Surrogate-model predictions

Compound & Theory & Remark & Work of separation [J/m²] \\
\hline
Im-3m Ra(110) on Fm-3m NiSi2(111) & surrogate r2SCAN+rVV10 & - & 1.59 \\
YGe(010) on a CoAl(100) substrate & surrogate r2SCAN+rVV10 & - & 3.97 \\
InGaSb$_2$(001) [zincblende (100)] on a SrS(100) substrate & surrogate r2SCAN+rVV10 & - & 0.7 \\
Pd$_2$B(101) on an AlN(11$\bar{2}$0) substrate & surrogate r2SCAN+rVV10 & this method failed a lab check: work of separation & 1.92 \\
La(001) on Sr-ended SrSnO3(010) (orthorhombic perovskite structure) & surrogate r2SCAN+rVV10 & this method failed a lab check: a work of adhesion's change between two substrates & 1.27 \\
TiC(100) on an Y$_3$Ge$_5$(001) substrate & surrogate r2SCAN+rVV10 & - & 1.5 \\
FeAl$_6$(001) on a Fe$_3$Al$_2$Si$_4$(010) substrate & surrogate r2SCAN+rVV10 & - & 2.93 \\
Pm-3m SrMg(111) on Pm-3m KMgH3(110) & surrogate r2SCAN+rVV10 & this method failed a lab check: work of separation & 0.71 \\
BaNbO$_3$(111) on a Ta$_3$Al$_2$C(100) substrate & surrogate r2SCAN+rVV10 & - & 3.03 \\
NbP(101) on an AuSn(0001) substrate & surrogate r2SCAN+rVV10 & - & 2.31 \\
Cmc21 K2S3(010) on R-3 BaSnF6(10-10) & surrogate r2SCAN+rVV10 & - & 0.56 \\
hexagonal La(0001) on a β-Co(100) substrate & surrogate r2SCAN+rVV10 & - & 3.39 \\
P6/mmm TaB2(10-12) on Pnma SnSe(100) & surrogate r2SCAN+rVV10 & this method failed a lab check: work of separation & 1.73 \\
HfC(100) on a Sc$_5$Si$_3$(0001) substrate & surrogate r2SCAN+rVV10 & - & 1.94 \\
Zn(0001) on a CsPbF$_3$(100) substrate & surrogate r2SCAN+rVV10 & this method failed a lab check: work of separation & 0.38 \\
Cu(100) on a ScF$_3$(100) substrate & surrogate r2SCAN+rVV10 & this method failed a lab check: work of separation & 0.49 \\
Th$_2$N$_2$Te(103) on a CsBr(110) substrate & surrogate r2SCAN+rVV10 & - & 0.34 \\
I4/mmm HfH2(101) on C2/c Ba2ZnO3(010) & surrogate r2SCAN+rVV10 & this method failed a lab check: work of separation & 0.4 \\
I4/m Ti5Se4(110) on P42/mnm GeO2(110) & surrogate r2SCAN+rVV10 & this method failed a lab check: work of separation & 1.1 \\
PtCoO$_2$(0001) on a Bi$_2$Te$_3$(0001) substrate & surrogate r2SCAN+rVV10 & this method failed a lab check: work of separation & 2.54 \\
SrMg(100) on an YGa$_2$(10$\bar{1}$1) substrate & surrogate r2SCAN+rVV10 & - & 1.7 \\
Ru$_5$Si$_3$(010) on a Tm$_2$O$_2$S(0001) substrate & surrogate r2SCAN+rVV10 & this method failed a lab check: work of separation & 1.7 \\
Ti$_2$C(100) on an InP(100) substrate & surrogate r2SCAN+rVV10 & this method failed a lab check: work of separation & 3.08 \\
Fd-3m ZnAl2O4(110) on F-43m BeTe(110) & surrogate r2SCAN+rVV10 & - & 1.55 \\